Estimates, from a fitted model

# ML-estimated elastic constant c33 [GPa]; ML-estimated temperature of fusion [K]; ML-estimated heat conductivity [W/mK]; ML-estimated formation enthalpy [eV/atom]
Tb5Cd3 (I4/mcm) = 75 1276 9.6 -0.33
Nd1.88Y0.12O3 = 207 2380 2.82 -3.7
Ga0.0565In0.8855Mg0.029NSi0.029 = 234 1613 18.8 -0.19
LuPWO7 = 181 1590 2.72 -2.8
NbSb = 207 1944 9.7 -0.38
KDyO₂ = 151 2223 5.1 -3.1
Mn₀.₉₈Mg₀.₀₁Ca₀.₀₁Si₀.₀₅C₀.₉₅O₃ (R3̄c, #167) = 135 1302 3.64 -1.9
Cs2Sr2Y2ScF15 = 88 1232 1.26 -4.1